Surrogate-model predictions

{"formula": "bixbyite In2O3", "case": "Si_O-F_i pair", "xc": "surrogate HSE06", "binding energy (positive if they attract) (between neutral defects) [eV]": 2.28}
{"formula": "α-Al2O3", "case": "diffusing Mn interstitials in the +2 charge state", "xc": "estimated r2SCAN", "migration barrier [eV]": 3.55}
{"formula": "monoclinic ZrO2", "sg": "P21/c", "case": "1NN complex of the Cu_i defect with C on the O sublattice", "xc": "ML-estimated HSE06", "binding energy of the complex formed via C_O(+6) + Cu_i(+1) → C_O–Cu_i(+7) [eV]": -0.23}
{"formula": "rutile SnO2", "sg": "P42/mnm", "case": "Na_Sn-H_i complex", "xc": "ML-estimated HSE06", "binding energy (positive if they attract) (Fermi level at mid-gap) [eV]": 1.88}
{"formula": "m-HfO2", "case": "La on Hf's site next to interstitial K", "xc": "ML-predicted HSE06", "remark": "shallow levels aren't counted", "thermodynamic +2/+1 level above the valence band [eV]": 0.22}
{"formula": "MgO", "sg": "Fm-3m", "case": "one Al atom in place of a host Mg atom and the Br-on-O substitution side by side", "xc": "ML-HSE06", "remark": "shallow levels aren't counted", "position of the +2/0 level above the VBM [eV]": 5.66}
{"formula": "rutile TiO2", "sg": "P42/mnm", "case": "single La atom replacing Ti next to F occupying one O site", "xc": "estimated HSE06", "binding energy (positive if they attract) (F_O(+1) + La_Ti(0) → F_O–La_Ti(+1)) [eV]": 0.15}
{"formula": "diamond", "case": "S on the C sublattice paired with an extra N atom between lattice sites at nearest-neighbour distance", "xc": "estimated HSE06", "remark": "shallow levels aren't counted", "ε(0/-1) referenced to the valence band edge [eV]": 4.62}
{"formula": "3C-SiC", "case": "N on the C sublattice next to a single Cd atom replacing C", "xc": "ML-predicted HSE06", "binding energy, neutral complex from neutral partners [eV]": 1.96}
{"formula": "w-AlN", "case": "cadmium on the aluminum site paired with substitutional sodium on the aluminum sublattice", "xc": "ML-estimated HSE06", "remark": "shallow levels aren't counted", "transition level above valence band (-2/-3) [eV]": 2.54}
{"formula": "CuAu-type InGaAs2", "case": "nearest-neighbour pair of Zn on the In sublattice and P at a site normally held by Ga, an ordered alloy", "xc": "estimated HSE06", "neutral complex dissociation energy [eV]": 0.96}
{"formula": "bromellite (BeO)", "case": "C in place of one O atom next to F replacing an O atom", "xc": "estimated HSE06", "binding energy evaluated at the conduction band's bottom [eV]": -1.43}